Estimates, from a fitted model

Columns: ML-estimated fundamental band gap [eV]; ML-estimated formation energy [eV/at.]; ML-estimated volume per atom [Å³]; ML-estimated polycrystalline bulk modulus [GPa]
Al0.85In0.15AgTe2 | 2.00 -0.41 30 42.1
In2BaSe2S2 | 2.78 -1.25 29 32.1
CdCu2Br4 (I-42m, tetragonal) | 2.93 -0.78 27 21.5
Rb4SiP4Te12 | 1.29 -0.45 36 13.8
Sr1.95Ca0.05NiWO6 | 3.17 -2.62 12.2 153
Cs2Mg0.98Hg0.02Sn3Se8 | 1.93 -0.85 33 17.7
Ba2AlNbO6 | 3.85 -3.32 12.7 163
TaBa2NdSi3O12 | 5.09 -3.36 14.5 95
BaYb2S4 | 2.43 -2.29 25 64
Zn2SbIO7 | 3.76 -1.35 13.5 62
Cs2Sn0.97Ga0.04I5.96 | 1.22 -1.06 44 10.4
LaK3Br6 | 5.19 -2.14 37 14.3
CdRbAs | 0.42 -0.48 30 28.7
FeZn2O2 | 1.81 -1.37 11.4 130
SmCl0.95N0.05O | 4.67 -3.40 17.8 89
K0.98Cs0.02ErS2 | 3.96 -2.16 25 48.1